Machine-learning estimates for possibly hypothetical materials (not first-principles results).

ML-DFT (r2SCAN) predicts that a (11$\bar{2}$1) slab of trigonal K$_{2}$LiIrH$_{6}$ [P$\bar{3}$m1] has an ionization potential of 4.15 eV.

ML-r2SCAN+rVV10 gives the (102) surface of FrCsS [P4/nmm] an ionization potential of 2.56 eV.

ML-r2SCAN+rVV10 predicts that the (20-1) surface of MgB2GeN4 [C2/m] has an ionization potential of 5.48 eV.

ML-r2SCAN+rVV10 predicts that a (110) slab of orthorhombic Ba$_{4}$Ag$_{4}$SnTe$_{8}$ [Pnma] has an ionization potential of 4.49 eV.

ML-r2SCAN+rVV10 predicts that a (011) slab of monoclinic La$_{13}$Gd$_{3}$O$_{24}$ [C2] has an ionization potential of 4.81 eV.

ML-DFT (r2SCAN) gives a (110) slab of tetragonal SrNdInO$_{4}$ [I4mm] (remark: 4f levels left out) an ionization potential of 5.78 eV.

ML-DFT (r2SCAN) gives a (11$\bar{2}$0) slab of trigonal BaCr(PO$_{4}$)$_{2}$ [P$\bar{3}$] an ionization potential of 7.40 eV.

ML-r2SCAN+rVV10 predicts that a (20$\bar{1}$) slab of monoclinic MgCr$_{2}$S$_{4}$ [C2/m] has an ionization potential of 5.74 eV.

ML-DFT (r2SCAN) gives a (10$\bar{1}$7) slab of rhombohedral TlAl$_{4}$As$_{5}$ [R3m] an ionization potential of 5.31 eV.

ML-DFT (r2SCAN) gives a (100) slab of monoclinic Rb$_{2}$CdSiS$_{4}$ [C2/c] an ionization potential of 4.73 eV.

ML-r2SCAN+rVV10 predicts that a (0001) slab of trigonal Li$_{3}$LaP$_{2}$ [P$\bar{3}$m1] has an ionization potential of 3.40 eV.

ML-r2SCAN+rVV10 predicts that a (01$\bar{1}$8) slab of rhombohedral Rb$_{2}$RaO$_{2}$ [R$\bar{3}$m] has an ionization potential of 1.96 eV.

ML-r2SCAN+rVV10 predicts that a (111) slab of monoclinic In$_{5}$As$_{11}$O$_{24}$ [C2] has an ionization potential of 5.98 eV.

ML-r2SCAN+rVV10 predicts that the (011) surface of SeO2 [Pnma] has an ionization potential of 8.18 eV.

ML-DFT (r2SCAN) predicts that a (10$\bar{1}$4) slab of rhombohedral Zn$_{2}$AuBiO$_{4}$ [R$\bar{3}$m] has an ionization potential of 4.38 eV.

ML-r2SCAN+rVV10 predicts that the (0001) surface of Gd2SiI2 [R-3m] has an ionization potential of 4.79 eV.

ML-r2SCAN+U predicts that a (201) slab of monoclinic NiSnWCl$_{7}$ [C2] has an ionization potential of 6.60 eV.

ML-r2SCAN+rVV10 gives a (010) slab of monoclinic SbPS$_{3}$ [P2$_{1}$/c] an ionization potential of 6.19 eV.

ML-DFT (r2SCAN) predicts that a (01$\bar{1}$2) slab of rhombohedral AgAlO$_{2}$ [R$\bar{3}$m] has an ionization potential of 5.29 eV.

ML-r2SCAN+rVV10 gives a (012) slab of orthorhombic WONI [Pnma] an ionization potential of 6.16 eV.

ML-DFT (r2SCAN) predicts that a (110) slab of monoclinic Si$_{3}$Ag$_{8}$Hg$_{4}$CO$_{16}$ [Cc] has an ionization potential of 5.84 eV.

ML-DFT (r2SCAN) gives a (0001) slab of rhombohedral Cu$_{2}$TcI$_{6}$ [R$\bar{3}$] an ionization potential of 5.63 eV.

ML-r2SCAN+rVV10 predicts that a (11$\bar{1}$) slab of monoclinic LiAgGa$_{2}$O$_{4}$ [Pc] has an ionization potential of 5.65 eV.

ML-DFT (r2SCAN) gives a (110) slab of orthorhombic KLiTiO$_{3}$ [Cmcm] an ionization potential of 4.59 eV.